# Output of a DFT surrogate for possibly hypothetical materials (not simulated directly)

ML-r2SCAN+rVV10 run on rhombohedral CaPdF6(01-12)/cubic PbTe(100) (remark: this method failed a lab check) finished: work of separation = 0.71 J/m²
ML-r2SCAN+rVV10 run on La4IrSb2Se (P2/m) finished: plasma frequency = 2.36 eV
ML-r2SCAN with HSE06 band edges run on monoclinic Cs2PuS3 (#11), P_S center, growth conditions most conducive to defect formation (remark: further charges may be stable) finished: formation energy with Fermi level in mid gap = 1.47 eV
ML-r2SCAN+rVV10 with HSE06 band edges run on hexagonal Ti(0001) deposited on tetragonal Cu2HgSiTe4(110), coincidence cell 3 (remark: this method failed a lab check) finished: electron barrier = 0.33 eV
ML-r²SCAN run on orthorhombic CaNd3O4Se2Br (#38) finished: electronic permittivity by r2SCAN = 5.51
ML-r²SCAN run on Y3Al on an a-HfO2 substrate (remark: a learned potential made the glass) finished: unrelaxed work of separation = 3.72 J/m²
ML-r2SCAN+rVV10 with HSE06 band edges run on hexagonal MoSe2(0001)/tetragonal InGaSb2(100) [zincblende (110)] heterojunction finished: valence offset (film less substrate) = -0.79 eV
ML-r2SCAN+rVV10 run on amorphous silicon zirconium oxynitride (Zr/(Si+Zr) = 0.23, N/(N+O) = 0.45) (remark: a learned potential made the glass) finished: Young's modulus = 139 GPa